Values estimated by a neural network for possibly hypothetical materials (not first-principles results).

Task: estimate the ML-HSE06 + spin-orbit coupling result for InAs₁₋ₓSbₓ (x = 0.125)/Zn₀.₅Cd₀.₅Se₀.₂₅Te₀.₇₅, coherently strained to (001)-oriented InP (remark: this method failed a lab check).
Answer: Ev(InAs₀.₈₇₅Sb₀.₁₂₅) - Ev(Zn₀.₅Cd₀.₅Se₀.₂₅Te₀.₇₅) 0.29 eV

Task: estimate the ML-HSE06 + spin-orbit coupling result for In₀.₆₈₇₅Ga₀.₃₁₂₅As₀.₅Sb₀.₅/InₓAl₁₋ₓAs (x = 0.875), coherently strained to (001)-oriented GaSb (remark: this method failed a lab check).
Answer: Ev(In₀.₆₈₇₅Ga₀.₃₁₂₅As₀.₅Sb₀.₅) - Ev(In₀.₈₇₅Al₀.₁₂₅As) 0.42 eV

Task: estimate the ML-r2SCAN result for Cu₃In₄K₃Se₁₅U₃Zn₂ in Cmcm, no. 63.
Answer: total (electronic + ionic) dielectric constant 20.3

Task: estimate the ML-r2SCAN+rVV10 result for P-3m1 La2O2S(0001) on P42/mnm TiO2(101) (remark: this method failed a lab check).
Answer: work of separation W_sep 1.36 J m⁻²